Surrogate-model predictions

Crystal & Space group & Case & Method & Result \\
\hline
2H-WSe2 & - & substitutional C on the Se sublattice paired with Ti on the W site & estimated HSE06 & binding energy (attraction positive) for C_Se(0) + Ti_W(0) → C_Se–Ti_W(0) 0.24 eV \\
polar orthorhombic HfO2 & - & substitutional Ba on the Hf site and an empty O lattice site on neighbouring sites & ML-estimated HSE06 & neutral-state association energy 7.2 eV \\
tetragonal GeO2 & - & indium replacing a germanium atom next to substitutional sulfur on the oxygen sublattice & estimated HSE06 & pair binding energy at total charge +3 2.18 eV \\
wurtzite ZnO & - & Br_O substitution paired with Cu in place of one Zn atom & ML-predicted HSE06 & E_B (neutral) 0.74 eV \\
alpha-SnO & P4/nmm & complex of one Sc atom in place of a host Sn atom and an extra H atom between lattice sites at nearest-neighbour separation & ML-estimated HSE06 & neutral-state association energy 1.2 eV \\
zinc-blende GaP & - & nearest-neighbour configuration of the Li-on-Ga substitution and Cd at a site normally held by Ga & ML-HSE06 & pair binding energy (Cd_Ga(-1) + Li_Ga(0) → Cd_Ga–Li_Ga(-1)) 0.32 eV \\
α-Al2O3 & - & nearest-neighbor pair of Ti at an Al site and Sn in place of one Al atom & surrogate HSE06 & binding energy (positive if they attract) (Sn_Al(+1) + Ti_Al(+1) → Sn_Al–Ti_Al(+2)) -0.4 eV \\
C & Fd-3m & single Re atom replacing C directly beside the Nb_C substitutional defect & ML-predicted HSE06 & energy released by the reaction Nb_C(+1) + Re_C(+1) → Nb_C–Re_C(+2) 0.73 eV \\
Si-I & - & P substituting for Si beside Mg replacing a Si atom & ML-HSE06 & complex binding energy, Mg_Si(-1) + P_Si(+1) → Mg_Si–P_Si(0) 1.22 eV \\
rutile (TiO2) & - & Re_Ti substitutional defect and N at an interstitial site side by side & ML-predicted HSE06 & reaction energy gain for Re_Ti(-1) + N_i(-1) → Re_Ti–N_i(-2) 0.44 eV \\
alpha-quartz SiO2 & P3221 & complex of beryllium at a silicon site and germanium in place of one silicon atom & ML-predicted HSE06 & binding energy of the complex formed via Be_Si(+1) + Ge_Si(0) → Be_Si–Ge_Si(+1) 0.29 eV \\
diamond-cubic Ge & Fd-3m & complex of Te replacing a Ge atom and a K atom at an interstitial site & estimated HSE06 & binding energy for Te_Ge(+2) + K_i(+1) + 2 e⁻ → Te_Ge–K_i(+1) 0.07 eV \\
fluorite CaF2 & - & nearest-neighbour configuration of As at a site normally held by F and a single H interstitial & ML-HSE06 & binding energy (positive if they attract) (As_F(+1) + H_i(+1) → As_F–H_i(+2)) 0.53 eV \\
4H-SiC & P63mc & selenium in place of one carbon atom beside a C_Si substitution & ML-HSE06 & binding energy associated with C_Si(0) + Se_C(0) → C_Si–Se_C(0) 2.09 eV \\
HfSiO4 & I41/amd & nearest-neighbor pair of a nickel atom at an interstitial site and a carbon atom occupying a hafnium site & estimated HSE06 & stabilization energy of the pair in C_Hf(-4) + Ni_i(-1) → C_Hf–Ni_i(-5) 2.85 eV \\
β-Ga2O3 & - & first-neighbour pair formed by substitutional Ca on the Ga site and N at an interstitial site & ML-HSE06 & binding energy evaluated at mid-gap 0.75 eV \\